Neural-network predictions for real and hypothetical materials

| Compound | Symmetry | Case | Functional | Remark | Result |
|---|---|---|---|---|---|
| Na₃Ag₃Sc₂F₁₂ | Ia3̄d, No. 230 | - | ML-DFT (r2SCAN) | - | B0 48.4 GPa |
| Ti2AlN on InAs(110) | - | - | ML-DFT (r2SCAN) | - | interfacial energy σ -0.47 J/m2 |
| Pt₂HfIn | Fm3̄m, No. 225 | - | ML-DFT (r2SCAN) | - | B0 184 GPa |
| MgRh2Sb2 | P21/m | neutral Rh vacancy, Rh-rich | ML-DFT (r2SCAN) | - | formation energy 0.93 eV |
| PtIn₂(111)/cubic ZnS(110) interface, coincidence cell 2 | - | - | ML-r2SCAN+rVV10 with HSE06 band edges | this method failed a lab check | Schottky barrier height for electrons 1.65 eV |
| (100)-oriented Ti₃Ni₂ surface | P4/mmm, No. 123 | - | ML-DFT (r2SCAN) | - | E_vac − EF 3.84 eV |
| Mg2Ni3Sn | P63/mmc | - | ML-DFT (r2SCAN) | - | estimated band gap Eg 0.00 eV |
| Li₃Pb₂NpSe₆ | C2/m, No. 12 | - | ML-r2SCAN+rVV10 | - | estimated band gap Eg 0.07 eV |
| (MgO)₀.₉₅₃(Al₂O₃)₀.₀₄₇ glass | - | - | ML-DFT (r2SCAN) | a learned potential made the glass | form. energy -2.75 eV atom⁻¹ |
| (101̄0)-oriented TiV₂N₃ surface | P6₃/mcm, No. 193 | - | ML-DFT (r2SCAN) | - | E_vac − EF 3.62 eV |
| amorphous Si58Sr24Cu18 oxide | - | - | ML-r2SCAN+rVV10 | a learned potential made the glass | ρ 3.33 g/cm3 |
| chalcopyrite lithium aluminum telluride | - | Te-site I | ML-r2SCAN+rVV10 with HSE06 band edges | further charges may be stable | donor level (+1/0) above Ev 2.31 eV |
| Ga₁₅Si₅₅Sb₄Se₂₆ glass (at.%) | - | - | ML-r2SCAN+D3 | a learned potential made the glass | estimated band gap excluding tail states 1.62 eV |
| Nd₄ZnTe₃ | Pm3̄m, No. 221 | - | ML-hybrid DFT (HSE06) | 4f levels left out | estimated band gap Eg 0.00 eV |
| (001)-oriented InBaF₅ surface | C2/c, No. 15 | from the bulk band edges | ML-r2SCAN+U | - | VBM depth below vacuum 8.33 eV |
| (SiO₂)₀.₄₈(MgO)₀.₄₅(TiO₂)₀.₀₇ glass | - | - | ML-hybrid DFT (HSE06) | a learned potential made the glass | estimated bandgap with tail states 4.62 eV |
| In₂O₃–Ga₂O₃–SnO₂ glass (48.6 mol% In₂O₃, 34.9 mol% Ga₂O₃, 16.5 mol% SnO₂) | - | - | ML-r2SCAN+rVV10 | a learned potential made the glass | energy of formation from the elements -1.86 eV atom⁻¹ |
| CsAuBr₂ | R3̄m, No. 166 | - | ML-r2SCAN+rVV10 | - | valence-band hole effective mass 2.91 m_0 |
| Be₂Al₃BS₈ | C2, No. 5 | - | ML-DFT (r2SCAN) | - | ion-clamped dielectric constant (r²SCAN) 5.16 |
| W3Rh on amorphous Al2O3 | - | - | ML-DFT (r2SCAN) | a learned potential made the glass; this method failed a lab check | effective work function 4.26 eV |
| Cd in Pd at 500 K | - | - | ML-DFT (r2SCAN) | - | segregation free energy at grain boundaries (ΔF_seg) -0.15 eV |
| Ca5CdO6 | C2/m | - | ML-DFT (r2SCAN) | - | valence-band hole effective mass 2.44 m_0 |
| BaRu₂Sb₂ | I4/mmm, No. 139 | - | ML-DFT (r2SCAN) | - | formation enthalpy -0.51 eV atom⁻¹ |
| amorphous Ta73Si13Sr14 oxide | - | - | ML-DFT (r2SCAN) | a learned potential made the glass | form. energy -2.99 eV atom⁻¹ |